# Output of a DFT surrogate for materials that may not exist (not simulated directly)

Calculations on Fm-3m Ac(100) on Pnma BaSi2O5(100) with ML-r2SCAN+rVV10 yield an interface dipole of 2.66 eV. Calculations on Na5O5P in C2/c, no. 15 with ML-DFT (r2SCAN) yield a reflectance below the gap of 0.0457. Calculations on C15H11As3O3 in Cc with ML-r2SCAN+rVV10 yield a distance to the next conduction band of 0.00 eV. With ML-r2SCAN+rVV10 and r2SCAN, we obtain for the bismuth barium selenide Bi4BaSe7 in P-3m1, no. 164 a total infrared intensity of 5271 km/mol. With ML-DFT (r2SCAN), we obtain for the Ni-Cu-Zn compound NiCu3Zn2 in Pmmm, no. 47 a lead of parallel spins over the best other order of 0 meV per magnetic atom. Calculations on the gold zirconium bromide AuZrBr6 in C2/m, no. 12 with ML-r2SCAN+rVV10 yield a cohesive energy with spin-orbit coupling of 3.19 eV/atom. Calculations on InLiSiTe4 in P222_1, no. 17 with an ML model of an independent-particle absorption spectrum (r2SCAN, shifted to HSE06's gap) yield a refractive index at 589 nm of 3.09. With ML-r2SCAN+U, we obtain for Ag10Br19InMn2V in Cmmm, no. 65 a distance to the next conduction band of its spin of 0.46 eV. With ML-r2SCAN+rVV10, we obtain for Na(110) on Mo-terminated cubic perovskite-structured SrMoO3(001) a spacing of 1.98 Å. With ML-DFT (r2SCAN), we obtain for As2BaO7Zn in P-1, no. 2 (temperature: 300 K) a lattice thermal conductivity in 100 nm grains of 1.42 W/(m K). Calculations on the hafnium tin telluride Hf3Sn2Te8 in C2/m, no. 12 with ML-r2SCAN with spin–orbit coupling yield a conduction spin splitting coefficient α of 0.0000 eV Å. With ML-r2SCAN+rVV10, we obtain for the palladium chloride PdCl2 in C2/c, no. 15 a Debye temperature of 168 K. Calculations on C12H16MnN2O6 in C2/c, no. 15 with ML-r2SCAN+rVV10 yield a distance to the next valence band of its spin of 0.016 eV. With ML-r2SCAN+rVV10, we obtain for C18H16ClS8 in P-1, no. 2 a states at Fermi level of 0.097 per eV per atom. With ML-DFT (r2SCAN), we obtain for Mg14In7Si4Ag3Ge8 in P-31m a plasmonic quality −ε1/ε2 at 633 nm of 0.05. Calculations on GeSbTe2Y4 in Pnma, no. 62 with ML-DFT (r2SCAN) yield an absorption of a small sphere in water (700 to 1350 nm) of 6.20 μm²/μm³.